# A fitted model's guesses for possibly hypothetical materials

Fr2KCoF6 (Immm) was studied in ML-r2SCAN+U (remark: without LO-TO splitting), where its highest-frequency Γ mode without LO–TO splitting equals 506 cm-1.
Within ML-r2SCAN, orthorhombic CaTiN₂ (Pnma) (remark: without LO-TO splitting) is found to have a highest-frequency Γ mode without LO–TO splitting of 838 cm-1.